Estimated by a model fitted to DFT

When Li (110) on VSi-terminated V<sub>3</sub>Si (001) (A15 structure) is calculated with surrogate r²SCAN+rVV10 (remark: this method has passed no lab check, and failed one on pairs that react), the W<sub>sep</sub> is 2.16 J/m².